Estimated by a model fitted to DFT

According to surrogate r2SCAN+rVV10, a film of ZnF2 (110) on SiC (110) (F-43m) has a work of interfacial separation of 2.43 J/m^2.

According to surrogate r2SCAN+rVV10, Pnma Co2Si(001) on R-3m LaSb5O12(10-14) (remark: this method failed a lab check: work of separation) has a work of interfacial separation of 1.8 J/m^2.